Task: estimate the ML-r²SCAN+rVV10 with HSE06 band edges result for a substitutional F impurity at the Te site (F_Te) in monoclinic InZnAgTe3 (Cm) (at the defect's most favorable μ limit) (remark: further charges may be stable).
Answer: energy of defect formation with the Fermi level at the gap centre 1.68 eV

Q: What does ML-r2SCAN give for monoclinic Pt3Cu2Al4BeMn2 (Cm)?
A: The estimated band gap Eg is 0.00 eV.

Q: What does ML-r2SCAN give for monoclinic Sn4Ca3SrO12 (Pm)?
A: The effective mass of a hole (m*h) is 3.3 m₀.

Task: estimate the ML-r2SCAN result for TiCu2Al on 3C-SiC(110).
Answer: interfacial energy 2.08 J/m²

Task: estimate the ML-r2SCAN result for trigonal Au6Pd5Mg (P-3m1).
Answer: ωp 5.71 eV

Task: estimate the ML-HSE06 with spin–orbit coupling result for the HgZnTe (Hg content 50%)/InAlSb (In content 75%) interface, (110) orientation, at the in-plane lattice constant of InSb (remark: this method failed a lab check).
Answer: barrier height for electrons going from Hg0.5Zn0.5Te to In0.75Al0.25Sb 0.27 eV

Q: What does ML-r2SCAN give for orthorhombic Ni5B6 (Cmmm)?
A: The ρ(300 K) is 21.6 μΩ·cm.

Task: estimate the ML-r2SCAN result for triclinic NiScZr4LuP6 (P-1).
Answer: modulus of rigidity (G) 80 GPa

Task: estimate the ML-PBEsol result for tetragonal Al4Pd3Mn (P4/mmm).
Answer: formation energy -0.71 eV/atom

Q: What does ML-r²SCAN+rVV10 with HSE06 band edges give for a substitutional Li impurity at the Hg site (Li_Hg) in tetragonal AlHg2AgTe4 (I-42m) (remark: further charges may be stable)?
A: The trap level Et − Ev (0/-1) is 0.02 eV.

Q: What does ML-r2SCAN give for hexagonal GaV4GeC2 (P-6m2)?
A: The formation energy is -0.55 eV/atom.

Task: estimate the ML-r2SCAN result for the (10-1) surface of monoclinic C12H15BN2 (P21/m) (from the bulk band edges).
Answer: valence band maximum below the vacuum level 5.25 eV

Q: What does ML-r2SCAN give for Ag and Zn on each other's sites in CaAg11Zn (C2/m) (charge: 0)?
A: The swap energy ΔE_swap for two nearby atoms is -0.08 eV.

Task: estimate the ML-r2SCAN result for the O-terminated diamond(110)/V interface.
Answer: interfacial energy -4.53 J/m²

Q: What does ML-r²SCAN+rVV10 give for the (010) surface of orthorhombic CaRb2Cl4 (Pnma)?
A: The surface energy σ is 0.25 J/m².

Q: What does ML-r²SCAN+rVV10 give for amorphous Ge45Sb9S32Te14 (remark: a learned potential made the glass)?
A: The formation energy is -0.06 eV/atom.

Q: What does an ML model of a learned potential give for amorphous titanium aluminum tantalum oxide (Ti0.55Al0.38Ta0.07O1.845)?
A: The volumetric mass density is 4.23 g cm⁻³.

Q: What does ML-r2SCAN give for tetragonal Ru9Ir3Ni3Ga16 (I4/mmm)?
A: The modulus of rigidity (G) is 97 GPa.

Task: estimate the ML-r²SCAN+rVV10 result for two-layer AsI3 (remark: this method failed a lab check).
Answer: interfacial work of separation 0.209 J/m²

Q: What does ML-r2SCAN give for the (11-1) surface of monoclinic PtBiLa2 (P21/m)?
A: The electron work function is 3.21 eV.

Q: What does ML-HSE06 with spin-orbit coupling where it matters, over all directions give for rhombohedral SnIn2CoO6 (R3) (carriers: electrons)?
A: The average electron effective mass is 0.254 m₀.

Q: What does ML-r2SCAN give for Rb2Pb4O7 (P-1)?
A: The directionally averaged lattice thermal conductivity κl at room temperature for a monoisotopic composition (Peierls–Boltzmann equation, r2SCAN) is 1.64 W/m-K.

Q: What does ML-r2SCAN give for the (112) surface of orthorhombic Cr4Sc (Pmma)?
A: The electron work function is 3.89 eV.

Task: estimate the ML-r²SCAN+rVV10 result for amorphous Si62Al24P14 oxide (remark: a learned potential made the glass).
Answer: volumetric mass density 2.32 g cm⁻³